Task: estimate the ML model of a dielectric-dependent hybrid + spin-orbit coupling result for SrTiO3/NaNbO3 on La0.5Y0.5Al0.25Lu0.75O3(001) (remark: this method failed a lab check).
Answer: valence-band offset (SrTiO3 minus NaNbO3) 0.2 eV

Q: What does ML-HSEsol give for Rb2Te (rubidium telluride) (space group #225) (remark: without LO-TO splitting)?
A: The highest Γ-point phonon frequency is 105 cm-1.

Task: estimate the ML-HSE result for PtHfS3 (space group #148).
Answer: predicted Eg 1.2 eV

Task: estimate the ML-r²SCAN result for BaSr2ZnTe4O12 (space group #2).
Answer: high-frequency dielectric constant ε∞ (r2SCAN) 3.5

Q: What does ML-r2SCAN+rVV10 with HSE06 band edges give for an As dopant on a Se site (AsSe) in AgZn2GaSe4 (space group #8) (remark: further charges may be stable)?
A: The acceptor ionization energy (0/1-) is 0.4 eV.

Q: What does ML-HSE give for olivine-type Mg2SnS4?
A: The electronic contribution to the dielectric constant is 4.9.

Task: estimate the ML-r²SCAN result for KRb7GdSc7F32 (space group #12).
Answer: electronic contribution to the dielectric constant 2.2

Q: What does ML-r²SCAN give for NbWCo2 (space group #65)?
A: The ħω_p is 5.0 eV.

Q: What does ML-r²SCAN give for the TlAgMgHgS4(102) surface (space group #82)?
A: The surface energy σ is 0.4 J/m^2.

Q: What does ML-r2SCAN+rVV10 with HSE06 band edges give for cubic barium zirconate (100) covered by titanium disilicide (010) (Cmcm) (remark: this method failed a lab check)?
A: The Schottky barrier height for electrons is 1.0 eV.

Task: estimate the ML-r2SCAN+rVV10 with HSE06 band edges result for a film of rhombohedral KLaO2(10-14) on tetragonal zinc gallium telluride (100).
Answer: valence-band offset (KLaO2 minus ZnGa2Te4) 0.1 eV

Task: estimate the ML-HSE06 + spin-orbit coupling result for the InGaAs (25% In)/silicon heterojunction on a (001) Si0.96875Sn0.03125 substrate (remark: this method failed a lab check).
Answer: valence-band offset (In0.25Ga0.75As minus Si) 0.6 eV